A machine-learned model estimated all of the following values to approximate the stated functional; they are not calculations or measurements. Some random noise has been added.

Surrogate DFT (r2SCAN) predicts the interface segregation energy for one Mg atom in place of a host Ge atom located at the Ge (001)/Ni₃Ge boundary (remark: an idealized interface) to be about -2.3 eV.
For NiAl (110) bonded to rock salt-structured HfN (001) with 1.4e15 atoms/cm² of S in between (remark: not checked against measurements), surrogate DFT (r2SCAN) gives the relaxed work of adhesion as about 1.3 J/m2.
Entry for a vacancy whose nearest neighbours include four C in diamond-cubic germanium after capturing the Al_i defect (remark: all defects neutral): surrogate hybrid DFT (HSE06) interstitial trapping energy = about 5.9 eV.
In the case of one Zn atom in place of a host Si atom at the plane of contact between Pd (fcc) and Si (111) (remark: an idealized interface), the segregation energy (energy change on moving the dopant from inside the semiconductor to its most stable interface site) from surrogate DFT (r2SCAN) is -1.9 eV.
Density functional theory with surrogate hybrid DFT (HSE06) puts the binding energy for neutral defects (> 0 is attractive) for the ruthenium-aluminum pair (Ru<sub>i</sub>–Al<sub>Si</sub>) in 3C-silicon carbide at 3.0 eV.
The interfacial work of separation (both surfaces relaxed, impurity retained by the one that binds it more strongly) obtained with surrogate r2SCAN+rVV10 for Ta (110) on TiAl-terminated antiperovskite-structured Ti₃AlN (001) with an amount of F equivalent to 2/3 ML between them (remark: this method has passed no lab check, and failed one on pairs that react) is 1.3 J/m2.
The value we adopt for the surrogate DFT (r2SCAN) segregation energy (minimum dopant energy over interface sites minus its energy within the semiconductor) of a substitutional P atom where Li meets Ge (110) (remark: an idealized interface) is -1.30 eV.
With exchange and correlation described by surrogate hybrid DFT (HSE06), the association energy (isolated defects minus complex) for neutral pair from neutral constituents for the Cd-F pair (Cd_{Ge}–Fᵢ) in zinc-blende SiGe (F4̄3m, alloy in an ordered configuration) is 1.6 eV.
Surrogate hybrid DFT (HSE06) | Ga on Ti's site next to interstitial Na in anatase TiO2 (I41/amd) | pair binding energy (neutral pair from neutral constituents, energy cost of separating the pair) | 3.3 eV
[surrogate hybrid DFT (HSE06)] The E<sub>bind</sub> for neutral defects (> 0 is attractive) for Re at a substitutional site paired with Li at a substitutional site in diamond-cubic germanium (Fd-3m) is about 1.6 eV.
Surrogate hybrid DFT (HSE06) puts the association energy for neutral defects (isolated defects minus complex) for a carbon–iron defect pair (C_O–Fe_Zr) in zircon-type ZrSiO4 at 3.6 eV.
Next is fluorite-structured ThO₂ (111) coated with Co (0001), with B impurities at 1.1e15 cm⁻² at the boundary (remark: not checked against measurements), where surrogate DFT (r2SCAN) puts the relaxed work of adhesion at about 1.5 J/m2.
Checked the surrogate hybrid DFT (HSE06) binding energy Eb (energy cost of separating the pair) for neutral defects for interstitial N complexed with a Zn atom occupying a B lattice site in c-BN and got 1.2 eV.
